Learned estimates of DFT results for possibly hypothetical materials:

Crystal & Theory & Remark & ΔE_form [eV atom⁻¹] \\
\hline
amorphous As$_{41}$Ga$_{10}$S$_{49}$ & ML-r²SCAN+D3 & a learned potential made the glass & -0.17 \\